{"formula": "amorphous B54Ti31Si15 oxide", "xc": "ML-r2SCAN", "remark": "a learned potential made the glass", "DC dielectric constant": 7.24}